PtTe₂ monolayer supported on Os (0001) by ML-r²SCAN+rVV10 with HSE06 band edges (remark: this method failed a lab check) -> Schottky barrier Φ_n 1.0 eV
monolayer Sb2Te3 on ZrN(100) by ML-r²SCAN+rVV10 with HSE06 band edges (remark: this method failed a lab check) -> Schottky barrier Φ_n -0.4 eV
GaTe monolayer supported on As (01-12) by ML-r²SCAN+rVV10 with HSE06 band edges (remark: this method failed a lab check) -> Schottky barrier Φ_n 0.8 eV
h-BN monolayer supported on Ni (111) by ML-r²SCAN+rVV10 with HSE06 band edges (remark: this method failed a lab check) -> Schottky barrier Φ_n 2.1 eV
h-BN monolayer supported on TiN (100) by ML-r²SCAN+rVV10 with HSE06 band edges (remark: this method failed a lab check) -> Schottky barrier Φ_n 1.3 eV
MoSe₂ monolayer supported on TiSe₂ by ML-r²SCAN+rVV10 with HSE06 band edges (remark: this method failed a lab check) -> Schottky barrier Φ_n 1.5 eV
BiOBr monolayer supported on V (110) by ML-r²SCAN+rVV10 with HSE06 band edges (remark: this method failed a lab check) -> Schottky barrier Φ_n -0.6 eV
WSi₂N₄ monolayer supported on TaC (100) by ML-r²SCAN+rVV10 with HSE06 band edges (remark: this method failed a lab check) -> Schottky barrier Φ_n 0.4 eV